Calculated results with some random noise added

{"compound": "HfO2", "space_group": "Pca2_1", "system": "N dopant on an O site paired with a Ta dopant on a Hf site", "method": "approximate HSE06 hybrid DFT", "(0/-1) acceptor level below the conduction band [eV]": 1}